According to ML-DFT-r2SCAN, AgSb on amorphous ZrO2 (remark: a learned potential made the glass) has a work of separation W_sep without relaxation of 0.27 J m-2.
According to ML-DFT-r2SCAN, OsRu on amorphous Al2O3 with 4.5 O/nm² between them (remark: a learned potential made the glass) has a work of separation W_sep without relaxation of 1.62 J m-2.
At the ML-DFT-r2SCAN level, Cr3Ti on amorphous HfO2 (remark: a learned potential made the glass) shows a work of separation W_sep without relaxation of 3.42 J m-2.
According to ML-DFT-r2SCAN, the CdZr/amorphous HfO2 interface (remark: a learned potential made the glass) has a work of separation W_sep without relaxation of 1.76 J m-2.
At the ML-DFT-r2SCAN level, the Ca3Ta/amorphous Al2O3 interface (remark: a learned potential made the glass) shows a work of separation W_sep without relaxation of 2.85 J m-2.
At the ML-DFT-r2SCAN level, the crystalline Zr3W/amorphous Al2O3 interface, with 7 O/nm² at the interface (remark: a learned potential made the glass) shows a work of separation W_sep without relaxation of 2.44 J m-2.
According to ML-DFT-r2SCAN, the Lu3Mo/amorphous HfO2 interface (remark: a learned potential made the glass) has a work of separation W_sep without relaxation of 3.79 J m-2.
At the ML-DFT-r2SCAN level, the crystalline W3CuN4/amorphous HfSiO4 interface (remark: a learned potential made the glass) shows a work of separation W_sep without relaxation of 0.89 J m-2.
According to ML-DFT-r2SCAN, the Mo3Ni/amorphous HfO2 interface (remark: a learned potential made the glass) has a work of separation W_sep without relaxation of 2.60 J m-2.
According to ML-DFT-r2SCAN, the largely disordered ReTl/amorphous HfSiO4 interface (remark: a learned potential made the glass) has a work of separation W_sep without relaxation of 0.42 J m-2.
At the ML-DFT-r2SCAN level, the crystalline Sn3MoN4/amorphous HfSiO4 interface (remark: a learned potential made the glass) shows a work of separation W_sep without relaxation of 0.77 J m-2.
At the ML-DFT-r2SCAN level, the largely disordered Sr3Sc/amorphous HfO2 interface, with 4.5 O/nm² at the interface (remark: a learned potential made the glass) shows a work of separation W_sep without relaxation of 3.28 J m-2.
At the ML-DFT-r2SCAN level, the Zr3Pt/amorphous Al2O3 interface (remark: a learned potential made the glass) shows a work of separation W_sep without relaxation of 3.37 J m-2.
At the ML-DFT-r2SCAN level, crystalline TiWC2 on amorphous HfO2 with 2 O/nm² between them (remark: a learned potential made the glass) shows a work of separation W_sep without relaxation of 3.08 J m-2.
At the ML-DFT-r2SCAN level, the crystalline Mg/amorphous Al2O3 interface, with 7 O/nm² at the interface (remark: a learned potential made the glass) shows a work of separation W_sep without relaxation of 2.81 J m-2.
At the ML-DFT-r2SCAN level, the AlCr/amorphous Al2O3 interface (remark: a learned potential made the glass) shows a work of separation W_sep without relaxation of 1.53 J m-2.